ML-HSE06, on the structure from r²SCAN+rVV10 predicts that BiSnI₅ (space group C2/m) has a high-frequency dielectric constant (HSE06) of 6.26.

ML-hybrid DFT (HSE06) gives Sr₅Th₃TiGe₂P₆ (space group Cc) a clamped-ion dielectric permittivity ε(∞) of 12.7.

ML-DFT (r2SCAN) predicts that Ac2Ge2O7 (space group Fd-3m) has an ion-clamped dielectric constant (r²SCAN) of 4.41.

ML-r²SCAN and HSE06 gives Nb₂O₂Br₃ (space group C2/c) a clamped-ion dielectric permittivity ε(∞) of 5.78.

ML-hybrid DFT (HSE06) gives Si₃H₃LiMnO₆ (space group P2₁3) a clamped-ion dielectric permittivity ε(∞) of 2.38.

ML-DFT (r2SCAN) predicts that Li₂MgSnCl₆ (space group R3) has a clamped-ion dielectric permittivity ε(∞) of 3.38.

ML-DFT (r2SCAN) predicts that SbP₄O₁₂ (space group C2/c) has an ion-clamped dielectric constant (r²SCAN) of 2.92.

ML-hybrid DFT (HSE06) gives GeTi2O6 (space group Pnma) a clamped-ion dielectric permittivity ε(∞) of 4.85.

ML-DFT (r2SCAN) gives Cs₃Ag₆GeP₄S₁₃ (space group Imm2) an ion-clamped dielectric constant (r²SCAN) of 5.40.

ML-hybrid DFT (HSE06) predicts that Y₂RuO₅ (space group I4/m) has a clamped-ion dielectric permittivity ε(∞) of 5.14.

ML-hybrid DFT (HSE06) gives Cu₂WO₄ (space group P2/m) a clamped-ion dielectric permittivity ε(∞) of 5.13.

ML-hybrid DFT (HSE06) gives Zn2Ge7O16 (space group P-4b2) a clamped-ion dielectric permittivity ε(∞) of 3.36.